# Learned estimates of DFT results

ML-r²SCAN run on Co2Pt [P-3m1] finished: Q_LSP (−ε′/ε″) at 633 nm = 0.56
ML-r²SCAN run on V2Pd2Pt [Cmmm] finished: Q_LSP (−ε′/ε″) at 633 nm = 0.09
ML-r2SCAN+rVV10 run on Ca7Sb2Pd5Au3 [P4/mmm] finished: Q_LSP (−ε′/ε″) at 633 nm = 0.28
ML-r²SCAN run on Y6Al7Ga2Ir5 [P63/mcm] finished: Q_LSP (−ε′/ε″) at 633 nm = 0.03
ML-r²SCAN run on Co5Zn3 [Cmmm] finished: Q_LSP (−ε′/ε″) at 633 nm = 0.51
ML-r²SCAN run on MgNi2Al9 [I41/amd] finished: Q_LSP (−ε′/ε″) at 633 nm = 0.53
ML-r²SCAN run on Ti2Hf2Mn [I4/mmm] finished: Q_LSP (−ε′/ε″) at 633 nm = 0.02
ML-r²SCAN run on LaPdPtAl2 [P4/nmm] finished: Q_LSP (−ε′/ε″) at 633 nm = 0.55
ML-r²SCAN run on Ca2MgAl4Zn3 [P-4m2] finished: Q_LSP (−ε′/ε″) at 633 nm = 0.09
ML-r²SCAN run on Y2Zn3Sn [Fmmm] finished: Q_LSP (−ε′/ε″) at 633 nm = 0.14
ML-r²SCAN run on YCo2Al3 [P6/mmm] finished: Q_LSP (−ε′/ε″) at 633 nm = 0.11
ML-r²SCAN run on Sc4AsN3 [R3m] finished: Q_LSP (−ε′/ε″) at 633 nm = 0.00
ML-r²SCAN run on Ni4Cu [I4/m] finished: Q_LSP (−ε′/ε″) at 633 nm = 0.73
ML-r²SCAN run on Zn3In7Ge6Pd14 [I4/mmm] finished: Q_LSP (−ε′/ε″) at 633 nm = 0.53
ML-r²SCAN run on Y4Co19Ir [Immm] finished: Q_LSP (−ε′/ε″) at 633 nm = 0.22
ML-r²SCAN run on SrPd3Pt2 [Cmcm] finished: Q_LSP (−ε′/ε″) at 633 nm = 0.41